{"formula": "GaSb2", "sg": "Pnnm", "xc": "ML-DFT-r2SCAN", "bulk elastic modulus [GPa]": 47.7}